Rough figures, taken from calculations and perturbed at random

* polar orthorhombic HfO2, Sr replacing a Hf atom next to Sr on the Hf site: approximate HSE06 binding energy (positive if they attract) (between neutral defects) -0.05 eV
* silicon, first-neighbour pair formed by the Si monovacancy and an extra O atom between lattice sites: approximate HSE06 neutral complex dissociation energy 2.35 eV
* anatase TiO2 in I41/amd, Nb on Ti's site next to a vacancy of Ti: approximate HSE06 (remark: the host may rearrange around Nb_Ti–v_Ti(0); the host may rearrange around v_Ti(0)) charge-neutral pair binding energy 1.91 eV
* monoclinic ZrO2 in P21/c, Ca_Zr-N_O pair: approximate HSE06 (remark: the host may rearrange around Ca_Zr–N_O(0)) binding energy (positive if they attract) (Ca_Zr(-2) + N_O(+2) → Ca_Zr–N_O(0)) 0.91 eV
* wurtzite AlN in P63mc, Hf substituting for Al paired with an extra, interstitial N atom: approximate HSE06 binding energy for Hf_Al(+1) + N_i(0) → Hf_Al–N_i(+1) 0.72 eV
* zinc-blende GaAs in F-43m, Si atom occupying an As site beside a Si atom occupying an As site: approximate HSE06 binding energy (positive if they attract) (Si_As(-1) + Si_As(-1) + h⁺ → Si_As–Si_As(-1)) 0.2 eV
* hafnon (HfSiO4), La_Hf-Si_Hf complex: approximate HSE06 defect-pair binding energy for La_Hf(-1) + Si_Hf(+1) → La_Hf–Si_Hf(0) 0.82 eV
* α-quartz SiO2, Ge occupying one Si site as a nearest neighbour of the H interstitial: approximate HSE06 neutral complex dissociation energy 0.99 eV
* 4H-SiC, P atom occupying a C site beside Ge in place of one Si atom: approximate HSE06 reaction energy gain for Ge_Si(0) + P_C(+1) → Ge_Si–P_C(+1) 0 eV
* HfZrO4 in Pc, La replacing a Hf atom paired with a Si atom occupying a Hf site, an ordered alloy: approximate HSE06 binding energy (attraction positive) for La_Hf(-1) + Si_Hf(+1) → La_Hf–Si_Hf(0) 0.81 eV
* α-Al2O3, C on Al's site next to a vacancy of O: approximate HSE06 (remark: C_Al–v_O(+3) may not be converged; C_Al–v_O can rearrange into a lower defect) energy released by the reaction C_Al(+1) + v_O(+2) → C_Al–v_O(+3) 0.99 eV
* rhombohedral LaAlO3 in R-3c, vacancy of La next to a vacancy of O: approximate HSE06 binding energy (positive if they attract) (between neutral defects) 7.61 eV
* zircon, ZrSiO4, one Y atom in place of a host Zr atom adjacent to F on the O sublattice: approximate HSE06 binding energy (positive if they attract) (F_O(+1) + Y_Zr(-1) → F_O–Y_Zr(0)) 0.92 eV
* β-Ga2O3, F on O's site next to N on O's site: approximate HSE06 complex binding energy, F_O(+1) + N_O(0) → F_O–N_O(+1) 0.12 eV
* rutile SnO2 in P42/mnm, Sb_Sn substitution beside a Nb_Sn substitution: approximate HSE06 energy gain upon Nb_Sn(+1) + Sb_Sn(+1) → Nb_Sn–Sb_Sn(+2) -0.66 eV
* wurtzite GaN in P63mc, substitutional Al on the Ga sublattice next to Ca in place of one Ga atom: approximate HSE06 energy released by the reaction Al_Ga(0) + Ca_Ga(+1) → Al_Ga–Ca_Ga(+1) 0.16 eV
* zinc-blende ZnTe, single Cl atom replacing Te paired with a single Cl atom replacing Te at nearest-neighbour distance: approximate HSE06 (remark: the host may rearrange around Cl_Te–Cl_Te(0); the host may rearrange around Cl_Te(-1)) charge-conserving binding energy for Cl_Te(-1) + Cl_Te(+1) → Cl_Te–Cl_Te(0) 0.5 eV
* hexagonal La2O3, nearest-neighbor pair of an O_i interstitial and zirconium on the lanthanum site: approximate HSE06 binding energy (positive if they attract) (Zr_La(+1) + O_i(+1) → Zr_La–O_i(+2)) 0.13 eV
* cubic In2O3, substitutional C on the O sublattice paired with a F atom occupying an O site: approximate HSE06 (remark: C_O–F_O(+7) may not be converged; C_O(+6) may not be converged) energy released by the reaction C_O(+6) + F_O(+1) → C_O–F_O(+7) -1.87 eV
* InGaZnO4 in P2/m, N on O's site next to interstitial H, an ordered alloy: approximate HSE06 binding energy (positive if they attract) (N_O(-1) + H_i(+1) → N_O–H_i(0)) 1.5 eV
* bulk hexagonal BN, Si_B-V_B pair: approximate HSE06 (remark: v_B can rearrange into a lower defect) binding energy of the pair in charge state -2 2.94 eV